Estimates for ideal, clean interfaces

| formula | theory | remark | work of separation W_sep [J/m²] |
|---|---|---|---|
| R-3m Bi2Te3(0001) on R-3m KPrO2(0001) | ML-r2SCAN+rVV10 | - | 0.35 |
| Fm-3m Ir(100) on Fd-3m LaNi2(100) | ML-r2SCAN+rVV10 | - | 4.5 |
| I4/mmm Sr4P2O(001) on P42/mcm AgTaF6(001) | ML-r2SCAN+rVV10 | - | 1.47 |
| Pm-3m HoRh(111) on R-3m RbHoSe2(10-14) | ML-r2SCAN+rVV10 | this method failed a lab check: work of separation | 1.27 |
| P-421c Pd4Se(001) on I23 Bi12GeO20(100) | ML-r2SCAN+rVV10 | this method failed a lab check: work of separation | 1.33 |
| Mo(110)–rutile-type ZnF2(110) interface | ML-r2SCAN+rVV10 | this method failed a lab check: a work of adhesion's change between two substrates | 1.04 |
| P213 RhSi(110) on Fm-3m ZrN(100) | ML-r2SCAN+rVV10 | - | 2.25 |
| Cmcm SrSn(001) on Fm-3m Cu(111) | ML-r2SCAN+rVV10 | - | 1.74 |